C6H8MnP8O4 (Pnnm) by ML-r²SCAN+rVV10 -> maximum integrated spin magnetization within an atomic sphere 4.16 μB
Cs2RuO4 (Pnma) by ML-r²SCAN shifted to the HSE06 gap -> real part of the refractive index for E ∥ c at 589 nm 1.89
amorphous Fe56P36Hf8 by ML-r²SCAN (remark: a learned potential made the glass) -> average bond length d_avg 2.559 Å
NaB3H8 (sodium octahydrotriborate) (Pmn21) by ML-HSE06 -> predicted smallest direct gap 7.21 eV
SrLa2Ni4Al2 intermetallic (C2/m) by ML-r²SCAN -> longitudinal acoustic velocity 4.13 km s⁻¹
Cr3Am4CS9 (P42/mmc) by ML-r²SCAN -> lattice vibrational free energy at 100 K 35.5 meV per atom
thallium scandium neptunium sulfide (Tl3Sc3NpS8) (R-3m) by ML-r²SCAN+rVV10 shifted to the HSE06 gap -> real part of the refractive index for E ∥ c at 589 nm 2.85
As4B3N3Te3 (P3) by ML-rev-vdW-DF2 -> ρ 4.33 g/cc